These calculated values have been blurred a little, so none is exact.

With the approximate HSE functional, the E_b (isolated defects minus complex) for neutral defects for a Se-vacancy complex (Se_{Si}–v_{Si}) in diamond cubic silicon (Fd-3m, no. 227) works out to 2.79 eV.
The approximate r²SCAN+rVV10 with HSE06 band edges data give the hole barrier from the bottom layer into the top layer for WSTe/PdS2 bilayer (remark: this method failed a lab check: barrier for holes) as -0.95 eV.
The approximate HSE functional places the (+1/0) CTL above the VBM for a Fe–Sn defect pair (Fe_{Ga}–Sn_{Ga}) in monoclinic gallium oxide at about 3.2 eV.
Based on approximate r²SCAN, the ideal work of separation with unrelaxed surfaces for the amorphous HfO2/crystalline Cr3Pt interface (remark: a learned potential made the glass) is estimated at 1.81 J m⁻².
What does approximate PBE0 give for the (+2/+1) CTL above the VBM of a Sc–N defect pair (Sc_{Al}–N_{i}) in wurtzite aluminum nitride (P6_3mc, no. 186)? 0.90 eV.
If you need the migration energy in the (1 0 0) plane for Mn migration by the interstitial mechanism in HfO2 (P21/c, monoclinic, charge +3, unpaired electrons: 4), approximate HSE gives about 3.2 eV.
The predicted electron barrier from the substrate into the film for Cc BiScO3(010) on Fddd Ag2SeO4(011), using approximate r²SCAN+rVV10 with HSE06 band edges, is about 1.26 eV.
Result for Rh(001) on VB(101) (CrB structure) (remark: this method failed its lab check), approximate r²SCAN+rVV10 level, separation work: 5.48 J m⁻².
Modelling an InSe (0001) (P6_3/mmc)/RbErO2 (0001) stack (remark: 4f levels left out) with approximate r²SCAN+rVV10 with HSE06 band edges, one finds that the electron barrier from the substrate into the film is about -4.35 eV.
We consider diffusion of Au-site Re via Au vacancies in fcc gold, for which the approximate r²SCAN E_f^vac is 0.09 eV.
For Ca2GeO4 (101) covered by LuVO4 (100), the approximate r²SCAN+rVV10 ideal work of separation (W_sep) is about 1.27 J m⁻².
Approximate r²SCAN with HSE06 band edges | NbC/GaP (001) (remark: this method failed a lab check: a barrier's change between two contacts on one III–V crystal; this method failed a lab check: a barrier's change between two nitrides or other such compounds on Si or Ge) | Schottky barrier Φ_n | about 0.84 eV
In the case of diffusion of Nb-site Ta via Nb vacancies in bcc niobium, the diffusion activation energy Q from approximate r²SCAN is about 3.3 eV.
